* FeV$_3$O$_9$ (No. 15), neutral O vacancy, under oxygen-rich conditions: ML-r2SCAN energy of formation 3.35 eV